Estimated by a model fitted to DFT

SrSn(001) deposited on YVO₄(110) by surrogate r²SCAN+rVV10 (remark: this method failed a lab check: work of separation) => work per unit area to separate the interface into two free surfaces 0.65 J/m2
TiGe₂(010) deposited on AlSb(111)A by surrogate r²SCAN+rVV10 (remark: this method failed a lab check: work of separation) => work per unit area to separate the interface into two free surfaces 1.29 J/m2
TiIr₃(110) deposited on VTc(111) by surrogate r²SCAN+rVV10 => work per unit area to separate the interface into two free surfaces 6.26 J/m2
Zr₂InN(0001) deposited on SnO₂(110) by surrogate r²SCAN+rVV10 (remark: this method failed a lab check: work of separation) => work per unit area to separate the interface into two free surfaces 4.99 J/m2
PaIr₃(100) deposited on BeS(110) by surrogate r²SCAN+rVV10 (remark: this method failed a lab check: work of separation) => work per unit area to separate the interface into two free surfaces 1.7 J/m2
PtGe(101) deposited on PaOBr₃(10-1) by surrogate r²SCAN+rVV10 (remark: this method failed a lab check: work of separation) => work per unit area to separate the interface into two free surfaces 0.38 J/m2
P4/mmm FePd(101) on Pnma Ca2Ge(100) by surrogate r²SCAN+rVV10 (remark: this method failed a lab check: work of separation) => work per unit area to separate the interface into two free surfaces 1.87 J/m2
YGa₂(0001) deposited on CuGaS₂(110) by surrogate r²SCAN+rVV10 (remark: this method failed a lab check: work of separation) => work per unit area to separate the interface into two free surfaces 2.31 J/m2
F-43m ZnSe(110) on Cmcm InI(010) by surrogate r²SCAN+rVV10 => work per unit area to separate the interface into two free surfaces 0.28 J/m2
Ibam Ba2ZnAs2(110) on P21/m PbTi3O7(001) by surrogate r²SCAN+rVV10 => work per unit area to separate the interface into two free surfaces 0.9 J/m2
Pm-3m TiTc(110) on P4/mbm Mo3B2(110) by surrogate r²SCAN+rVV10 => work per unit area to separate the interface into two free surfaces 6.62 J/m2
TaAs₂(20-1) deposited on Co₂MnGa(110) by surrogate r²SCAN+rVV10 => work per unit area to separate the interface into two free surfaces 2.73 J/m2
ZnSiAs₂(110) deposited on CdF₂(110) by surrogate r²SCAN+rVV10 => work per unit area to separate the interface into two free surfaces 1.44 J/m2
MgAl₂O₄(100) deposited on CoAsS(100) by surrogate r²SCAN+rVV10 => work per unit area to separate the interface into two free surfaces 1.54 J/m2
Zr(10-10) deposited on Nb₃Te(100) by surrogate r²SCAN+rVV10 => work per unit area to separate the interface into two free surfaces 4.13 J/m2
Hf(0001) deposited on InP(111)B by surrogate r²SCAN+rVV10 (remark: this method failed a lab check: work of separation) => work per unit area to separate the interface into two free surfaces 3.25 J/m2